Surrogate-model predictions

Formula & Symmetry & System & Theory & Remark & Result \\
\hline
AlAs & - & +1 state of the Zr interstitial, zinc-blende & ML-estimated r2SCAN & - & hopping barrier for long-range diffusion 2.2 eV \\
zinc-blende GaAs & - & Sr_Ga substitutional defect next to C at a site normally held by Ga & ML-predicted HSE06 & - & binding energy for all-neutral constituents 2.09 eV \\
In0.5Ga0.5As, with In and Ga in alternate (001) planes (the real alloy is mostly random) & - & In vacancy adjacent to Ta at a site normally held by In & ML-predicted HSE06 & - & binding energy (positive if they attract) (Ta_In(+1) + v_In(-2) → Ta_In–v_In(-1)) 1.17 eV \\
4H-SiC & - & F_Si-Zn_C complex & ML-estimated HSE06 & shallow levels aren't counted & distance of the +3/+2 level below the conduction band 3.13 eV \\
monoclinic HfO2 & - & P on the O sublattice with the W-on-Hf substitution as its nearest neighbour & surrogate HSE06 & shallow levels aren't counted & -1/-2 level, VBM-referenced 5.03 eV \\
zinc-blende BAs & - & substitutional Mg on the B site as a nearest neighbour of P on the B sublattice & surrogate HSE06 & - & binding energy (positive if they attract) (Mg_B(-1) + P_B(+2) → Mg_B–P_B(+1)) 0.92 eV \\
wurtzite GaN & P63mc & B_Ga-Hf_Ga pair & ML-predicted HSE06 & - & neutral-state association energy 0.16 eV \\
α-quartz SiO2 & P3221 & one Sc atom in place of a host Si atom next to a single Li interstitial & ML-predicted HSE06 & shallow levels aren't counted & 0/-2 charge-state transition energy above the VBM 7.45 eV \\
alpha-Al$_2$O$_3$ & - & Ga dopant on an Al site paired with interstitial vanadium & ML-estimated HSE06 hybrid DFT & shallow levels aren't counted & (0/+) defect level above the top of the valence band 5.8 eV \\
monoclinic ZrO2 & P21/c & complex of Li substituting for Zr and a F interstitial & ML-HSE06 & - & binding energy (positive if they attract) (between neutral defects) -0.63 eV \\
wurtzite AlN & - & strontium at an aluminum site beside hafnium on the aluminum site & ML-HSE06 & - & binding energy evaluated at the valence band's top -0.21 eV \\
hexagonal La2O3 & - & one F atom in place of a host O atom directly beside a single Mo atom replacing La & ML-predicted HSE06 & - & association energy for F_O(+1) + Mo_La(+1) → F_O–Mo_La(+2) 0.03 eV \\
cubic diamond (C) & - & complex of boron in place of one carbon atom and a scandium atom occupying a carbon site & ML-predicted HSE06 & shallow levels aren't counted & transition level below conduction band (0/-1) 2.68 eV \\
β-Si3N4 & - & nearest-neighbor pair of an oxygen atom at an interstitial site and arsenic replacing a nitrogen atom & ML-estimated HSE06 & - & binding energy (positive if they attract) (As_N(+2) + O_i(0) → As_N–O_i(+2)) 2.44 eV \\
germanium & - & single Al atom replacing Ge immediately neighbouring one Fe atom in place of a host Ge atom & surrogate HSE06 & - & energy gain upon Al_Ge(-1) + Fe_Ge(0) + h⁺ → Al_Ge–Fe_Ge(0) 0.08 eV \\
zinc-blende GaSb & - & Ti_Ga-Co_i pair & estimated HSE06 & - & binding energy (positive if they attract) (Fermi level at the conduction band's bottom) 0.05 eV \\
tetragonal rutile SnO2 & - & In_Sn substitution next to Zr substituting for Sn & surrogate HSE06 & - & binding energy with pair and constituents neutral 0.36 eV \\
Si2N2O & Cmc21 & V_N-V_N complex & ML-predicted HSE06 & - & charge-conserving binding energy for v_N(-1) + v_N(-1) → v_N–v_N(-2) 0.39 eV \\
silicon & - & complex of a C_i interstitial and a lithium atom at an interstitial site & estimated HSE06 & - & binding energy (positive if they attract) (C_i(-1) + Li_i(+1) → C_i–Li_i(0)) 1.21 eV \\
bixbyite In2O3 & Ia-3 & nearest-neighbour configuration of I substituting for O and Nb on the In sublattice & ML-predicted HSE06 & shallow levels aren't counted & +5/+3 thermodynamic level below the CBM 2.37 eV \\
β-Ga2O3 & C2/m & V_Ga-O_i complex & estimated HSE06 & - & binding energy (positive if they attract) (between neutral defects) 2.35 eV \\
tungstenite (WS2) & P63/mmc & cadmium on the tungsten site next to interstitial hydrogen & ML-estimated HSE06 & shallow levels aren't counted & 0/-1 ionization level above the VBM 0.17 eV \\
bixbyite Y2O3 & - & Be_Y-V_Y complex & ML-HSE06 & shallow levels aren't counted & ε(-3/-4) above the valence band maximum 2.43 eV \\
Hf0.5Zr0.5O2 in hafnia's polar orthorhombic form, with Hf and Zr in alternate (001) planes & - & Li atom occupying a Zr site next to Ta on the Hf site & surrogate HSE06 & - & stabilization energy of the pair in Li_Zr(+1) + Ta_Hf(+1) → Li_Zr–Ta_Hf(+2) 0.17 eV \\
hafnon, HfSiO4 & - & lanthanum on the hafnium site paired with a beryllium atom at an interstitial site & surrogate HSE06 & - & binding energy of the -1 complex 0.31 eV \\
zinc-blende ZnTe & - & single F interstitial adjacent to F occupying one Te site & surrogate HSE06 & - & defect-pair binding energy for F_Te(+1) + F_i(-1) → F_Te–F_i(0) 1.16 eV \\
rutile TiO2 & P42/mnm & nearest-neighbor pair of interstitial K and a Cl atom at an interstitial site & ML-predicted HSE06 & shallow levels aren't counted & transition level above valence band (+1/0) 2.72 eV \\
zinc-blende SiGe & - & complex of antimony replacing a silicon atom and a F_i interstitial, an ordered alloy & estimated HSE06 & shallow levels aren't counted & distance of the +2/0 level below the conduction band 1.09 eV \\
wurtzite BeO & - & Na replacing a Be atom next to a Ni atom occupying a Be site & ML-predicted HSE06 & - & binding energy (positive if they attract) (Fermi level at mid-gap) 0.23 eV \\
rock-salt MgO & - & Sc on the Mg sublattice paired with substitutional Sr on the Mg site at nearest-neighbour distance & estimated HSE06 & - & binding energy of the complex formed via Sc_Mg(0) + Sr_Mg(0) → Sc_Mg–Sr_Mg(0) 0.08 eV \\